Learned estimates of DFT results for real and hypothetical materials (not calculations)

## Cd₆SrBi in No. 123
ML-r²SCAN results
resistivity scaling figure of merit ρλ for the best axis: 16.0 ×10⁻¹⁶ Ω m²

## Nb4Rh4Ir5 in P2/m
ML-r²SCAN results
ε_2^inter(0.75 eV): 62

## La₂Mg in No. 123
ML-r²SCAN results
CIE L*: 84.7

## PaBr₄F in No. 2
ML-r2SCAN + SOC results
valence-band spin-splitting coefficient α: 0.0000 eV Å